The (021) surface of Dy3Cu2Ga3 (Cmcm) was studied in ML-r2SCAN meta-GGA, where its work function equals 3.1 eV.
Within ML-r2SCAN meta-GGA, the O₁₆TcZr₇ (11̄1) surface (P1) (from the bulk band edges) is found to have a VBM depth below vacuum of 6.0 eV.
Within ML-r2SCAN with HSE06 band edges, YIn₃ on a CdS(0001̄) substrate (remark: this method failed a lab check) is found to have an n-type barrier height of 0.0 eV.
Within ML-r2SCAN meta-GGA, Zr-Mo-N-W glass (21 at.% Mo, 15 at.% N and 3 at.% W, balance Zr) (remark: a learned potential made the glass) is found to have a per-atom formation energy of -0.4 eV per atom.
Within ML-r2SCAN+rVV10, Sr(001) on top of Ta₂O₅(111) (B-type pentoxide type) (remark: this method failed a lab check) is found to have a W_sep of 1.6 J/m^2.
Within ML-r2SCAN meta-GGA, Co₂MnSi₃ (P3̄1m) (remark: without LO-TO splitting) is found to have a highest phonon wavenumber at q = 0 (without LO–TO splitting) of 447 cm-1.
Within ML-r2SCAN with HSE06 band edges, substitutional Al on the O site in schafarzikite-type MgO₄Sb₂ (remark: further charges may be stable) is found to have a charge-state transition level (1-/0) referenced to the VBM of 2.7 eV.
Within ML-r2SCAN on a learned potential's paths, Sc vacancy migration in CrO₁₂Sc₆ (R3̄) (ion charge: 3, path: the easiest) is found to have a migration energy ΔE_m of 1.9 eV.
BiS₂ (Pnma) was studied in ML-r2SCAN+rVV10, where its rigidity modulus equals 20 GPa.
CaCl₁₈Eu₂K₃Ti₃ (P1) was studied in ML-r2SCAN+U, where its valence-band hole effective mass equals 32 m₀.
a Ca₀.₅Pb₀.₅HfO₃/Ba₀.₅Ca₀.₅ZrO₃ heterostructure, pseudomorphic on NaSbO₃(001) was studied in an ML model of a dielectric-dependent hybrid + SOC (remark: this method failed a lab check), where its conduction band lineup (Ba₀.₅Ca₀.₅ZrO₃ measured from Ca₀.₅Pb₀.₅HfO₃) equals -0.4 eV.
amorphous W78Al16Nb6 oxide was studied in ML-r2SCAN with HSE06's shift (remark: a learned potential made the glass; this method failed a lab check), where its estimated optical band gap E_g from the Tauc plot equals 4.1 eV.
Within ML-r2SCAN on a learned potential's paths, Sr vacancy migration in Lu₂O₄Sr (Cmcm) (ion charge: 2, path: the easiest) is found to have a migration energy ΔE_m of 1.2 eV.
Be16Hf7TiO32 (C2/m) was studied in ML-r2SCANh, where its heat of formation equals -3.2 eV per atom.
Within ML-r2SCAN meta-GGA, the FOY (103) surface (P4/nmm) is found to have a surface energy γ of 0.9 J/m^2.
Within ML-r2SCAN+rVV10, Ge₄MgRh (I4/mcm) is found to have a rigidity modulus of 41 GPa.